Task: estimate the ML-r²SCAN result for In₂La₉Y (Fm3̄m).
Answer: formation enthalpy -0.22 eV per atom